Values estimated by a neural network for real and hypothetical materials (not calculations):

Task: estimate the ML-r2SCAN+rVV10 result for InAsSe3 (I4/mmm, no. 139).
Answer: shear modulus 17 GPa

Q: What does ML-r2SCAN give for CaAl on amorphous ZrO2 with 2 O/nm² between them (remark: a learned potential made the glass)?
A: The unrelaxed work of separation is 3.2 J/m².

Q: What does ML-r2SCAN give for the cadmium ruthenium silicide Cd2Ru3Si5 (Ibam, no. 72)?
A: The plasma frequency is 1.5 eV.

Task: estimate the ML-r2SCAN with HSE06 band edges result for ZrIr2/ZnO(000-1) (remark: this method failed a lab check).
Answer: electron barrier 0.1 eV

Q: What does ML-r2SCAN+rVV10 give for SnNSe (P21/c, no. 14)?
A: The shear modulus is 9 GPa.

Task: estimate the ML-r2SCAN result for the Fe3Au/a-HfO2 interface (remark: a learned potential made the glass; this method failed a lab check).
Answer: effective work function 4.4 eV

Q: What does ML-r2SCAN+rVV10 give for the gold niobium selenide AuNbSe4 (P21/c, no. 14) (remark: without LO-TO splitting)?
A: The top optical phonon is 278 cm⁻¹.

Task: estimate the ML-r2SCAN result for the calcium gold antimonide CaAu2Sb (Fm-3m, no. 225).
Answer: energy of formation -0.6 eV per atom